Moreover, Nb4.46Co8.54 has an ML-estimated elastic stiffness constant C12 of 137 GPa.